Estimates, from a fitted model

Table. ML-estimated fundamental gap [electron-volts].
Pm-3m Ag<sub>3</sub>SBr<sub>0.65</sub>I<sub>0.35</sub>: 1.02
Se<sub>3</sub>CdPd: 0.91
Ta<sub>4</sub>Ga<sub>0.8</sub>Al<sub>0.2</sub>Te<sub>4</sub>Se<sub>4</sub>: 0.04
tin mercury selenide SnHg<sub>4</sub>Se<sub>6</sub>: 0.84
LaTmTl2V2O9: 2.85
lithium indium mercury sulfide LiIn<sub>5</sub>Hg<sub>4</sub>S<sub>12</sub>: 1.90
MnCeSe<sub>2</sub>Cl: 1.99
Fm-3m AgSbS<sub>0.1</sub>Se<sub>1.9</sub>: 0.83